Estimated by a model fitted to DFT

At the estimated r2SCAN+rVV10 level, Td-TaIrTe₄(001) deposited on tetragonal TiAl(110) shows an interface separation energy of 1.13 J/m^2.
According to estimated r2SCAN+rVV10, a Na(110)/SiO₂(0001) (quartz type) stack (remark: this method failed a lab check: a work of adhesion's change between two substrates) has a work of interfacial separation per unit area of 0.36 J/m^2.
According to estimated r2SCAN+rVV10, cubic YbHg(110) deposited on orthorhombic CaCl₂(110) (remark: this method failed a lab check: work of separation) has an interface separation energy of 0.56 J/m^2.
At the estimated r2SCAN+rVV10 level, tetragonal Y₂BiO₂(103) deposited on L10 MnPt(101) shows an interface separation energy of 1.78 J/m^2.